Surrogate-model predictions

{"formula": "c-boron arsenide", "case": "vanadium interstitial adjacent to Ti replacing B", "xc": "surrogate hybrid DFT (HSE06)", "binding energy (positive if they attract) (Fermi level at the conduction band's bottom) [eV]": 0.82}